Estimates for ideal, clean interfaces

| crystal | functional | remark | result |
|---|---|---|---|
| Pm-3m TbZn(111) on P6/mmm ZrB2(11-20) | surrogate r2SCAN+rVV10 | - | interface separation energy 3.19 J/m2 |
| titanium disilicide (001) (Cmcm)/M'-GdTaO4(11-1) interface | surrogate r2SCAN+rVV10 | this method failed a lab check: work of separation | interface separation energy 1.02 J/m2 |
| cubic niobium-germanium(100)/rock-salt indium monotelluride (111) interface | surrogate r2SCAN+rVV10 | - | interface separation energy 2.49 J/m2 |
| cubic Co2MnGa(100)/tetragonal strontium molybdate (001) interface | surrogate r2SCAN+rVV10 | this method failed a lab check: work of separation | interface separation energy 1.62 J/m2 |
| hexagonal lithium peroxide (0001)/orthorhombic Rb2PtS2(011) interface | surrogate r2SCAN+rVV10 | - | interface separation energy 0.8 J/m2 |
| cubic Mo3Ga(110)/fcc copper(100) interface | surrogate r2SCAN+rVV10 | - | interface separation energy 3.92 J/m2 |
| rock-salt gadolinium antimonide (100)/rhombohedral gallium oxide (10-11) interface | surrogate r2SCAN+rVV10 | this method failed a lab check: work of separation | interface separation energy 2.03 J/m2 |
| rhombohedral Pt2Te3(0001)/cubic Mo3Ge(100) interface | surrogate r2SCAN+rVV10 | - | interface separation energy 2.19 J/m2 |
| Cu3Au(111) bonded to dimolybdenum nitride (101) (anti-anatase type) | surrogate r2SCAN+rVV10 | this method has passed no lab check, and failed one on pairs that react | work of interfacial separation per unit area 2.75 J/m2 |
| tetragonal CuMnAs(100)/trigonal Li2CeP2(10-11) interface | surrogate r2SCAN+rVV10 | this method failed a lab check: work of separation | interface separation energy 1.15 J/m2 |
| Pm-3m Ti3AlC(111) on Fm-3m CaSe(100) | surrogate r2SCAN+rVV10 | this method failed a lab check: work of separation | interface separation energy 1.11 J/m2 |
| orthorhombic zirconium monosilicide (010)/cubic strontium titanate (110) interface | surrogate r2SCAN+rVV10 | this method failed a lab check: work of separation | interface separation energy 1.23 J/m2 |
| monoclinic neodymium disulfide (100)/orthorhombic iron diphosphide (101) interface | surrogate r2SCAN+rVV10 | - | interface separation energy 1.51 J/m2 |
| Pm-3m FeNi3(110) on Pca21 ZrO2(110) | surrogate r2SCAN+rVV10 | this method failed a lab check: work of separation | interface separation energy 2.52 J/m2 |
| bcc molybdenum(110)/hexagonal La10Si8O3(10-10) interface | surrogate r2SCAN+rVV10 | - | interface separation energy 2.98 J/m2 |
| cubic barium stannate (100)/tetragonal magnesium silicon arsenide (101) interface | surrogate r2SCAN+rVV10 | - | interface separation energy 1.6 J/m2 |
| tetragonal zirconium trialuminide (001)/fcc palladium(111) interface | surrogate r2SCAN+rVV10 | - | interface separation energy 4.82 J/m2 |
| fergusonite gadolinium niobate (22-1)/cubic silicon(111) interface | surrogate r2SCAN+rVV10 | - | interface separation energy 1.84 J/m2 |
| β-W(100)/tetragonal indium bismuthide (001) interface | surrogate r2SCAN+rVV10 | - | interface separation energy 2.52 J/m2 |
| tetragonal palladium sulfide (110)/hexagonal BaAgP(10-10) interface | surrogate r2SCAN+rVV10 | - | interface separation energy 1.51 J/m2 |
| tetragonal molybdenum disilicide (101)/tetragonal ditantalum silicide (211) interface | surrogate r2SCAN+rVV10 | - | interface separation energy 3.78 J/m2 |
| tetragonal dinickel boride (211)/cubic magnesium ditelluride (100) interface | surrogate r2SCAN+rVV10 | this method failed a lab check: work of separation | interface separation energy 1.51 J/m2 |
| P63mc Ru7B3(10-10) on P63/mmc Ti3Al(10-10) | surrogate r2SCAN+rVV10 | - | interface separation energy 5.84 J/m2 |
| magnesium(0001) bonded to platinum silicide (210) (MnP type) | surrogate r2SCAN+rVV10 | this method has passed no lab check, and failed one on pairs that react | work of interfacial separation per unit area 2.23 J/m2 |
| monoclinic Ta2Se3(10-1)/tetragonal tin(110) interface | surrogate r2SCAN+rVV10 | - | interface separation energy 0.48 J/m2 |
| hexagonal ZrNi3(10-10)/tantalum nitride (11-20) (P-6m2) interface | surrogate r2SCAN+rVV10 | - | interface separation energy 4.57 J/m2 |
| orthorhombic LaRh(111)/tetragonal NbPd3(112) interface | surrogate r2SCAN+rVV10 | - | interface separation energy 2.92 J/m2 |
| fcc cobalt(110)/rock-salt mercury polonide (100) interface | surrogate r2SCAN+rVV10 | - | interface separation energy 2.63 J/m2 |
| tetragonal lutetium phosphate (110)/orthorhombic AgCu2PS4(110) interface | surrogate r2SCAN+rVV10 | - | interface separation energy 0.54 J/m2 |
| tetragonal Mo5Ge3(100)/hafnium oxide (001) (Pbca) interface | surrogate r2SCAN+rVV10 | this method failed a lab check: work of separation | interface separation energy 1.59 J/m2 |
| P42/mnm RuO2(100) on Cmmm Ta5B6(010) | surrogate r2SCAN+rVV10 | - | interface separation energy 3.66 J/m2 |
| yttrium(0001) bonded to disilicon dinitride oxide (110) (sinoite type) | surrogate r2SCAN+rVV10 | this method failed its lab check | work of interfacial separation per unit area 2.77 J/m2 |